According to ML-DFT-HSE06, orthorhombic Na2PtTe2 in Cmc2_1 has a predicted band gap of 1.39 eV. According to ML-HSE06+D3, cubic trirubidium antimonide in Fm-3m has a predicted band gap of 1.26 eV. According to ML-DFT-HSE06, PdGe7O16 in C2 has a predicted band gap of 3.24 eV. At the ML-DFT-HSE06 level, triclinic Lu2Te4SO14 in P-1 shows a predicted band gap of 4.93 eV. At the ML-DFT-HSE06 level, triclinic Sn(BrO3)4 in P-1 shows a predicted band gap of 4.64 eV. At the ML-DFT-HSE06 level, monoclinic Cs2K3SrO6 in Cm shows a predicted band gap of 1.60 eV. At the ML-DFT-HSE06 level, trigonal CaGeF6 in P-3 shows a predicted band gap of 9.03 eV. At the ML-DFT-HSE06 level, orthorhombic Hg2GeO4 in Pnma shows a predicted band gap of 1.95 eV. According to ML-DFT-HSE06, trigonal Y6TaSi4Sn2Ge3Ir4 in P-3m1 has a predicted band gap of 0.00 eV. At the ML-DFT-HSE06 level, monoclinic PtSc2S4 in C2 shows a predicted band gap of 1.47 eV. At the ML-DFT-HSE06 level, Ra2WH6 in R-3m shows a predicted band gap of 0.65 eV. According to ML-DFT-HSE06, B6H2N3O7Tl in P21/c has a predicted band gap of 4.96 eV. According to ML-DFT-HSE06, rhombohedral ScMoO3 in R3c has a predicted band gap of 3.16 eV. According to ML-DFT-HSE06, triclinic Cu2HfSe3 in P1 has a predicted band gap of 1.30 eV. According to ML-DFT-HSE06, Ta5SbSe3 in Cm has a predicted band gap of 0.00 eV. According to an ML model of an optimally tuned hybrid with spin-orbit coupling, La3NbO7 in C2221 has a predicted band gap of 5.03 eV. According to ML-DFT-HSE06, monoclinic Ba2PdGaAu6 in C2/m has a predicted band gap of 0.00 eV. At the ML model of an optimally tuned hybrid with spin-orbit coupling level, monoclinic BaSr3Ca6I6O7 in P2_1/c shows a predicted band gap of 5.37 eV. According to ML-DFT-HSE06, hexagonal CeCdTl in P6_3/mmc has a predicted band gap of 0.00 eV. At the ML-DFT-HSE06 level, orthorhombic Be2Tl5Ge2P9 in C222_1 shows a predicted band gap of 0.72 eV. According to ML-DD-r2SCANH with spin-orbit coupling, orthorhombic TlTeF5 in Pnma has a predicted band gap of 7.53 eV. According to ML-DFT-HSE06, monoclinic HgCa3BiTa3O13 in P2_1 has a predicted band gap of 3.72 eV. At the ML-DFT-HSE06 level, tetragonal Cr2Cu2NiSnTe5O2 in P-42m shows a predicted band gap of 0.00 eV. At the ML-DFT-HSE06 level, orthorhombic ordered Zr0.5Ti0.5Ge in Pmc2_1 shows a predicted band gap of 0.00 eV.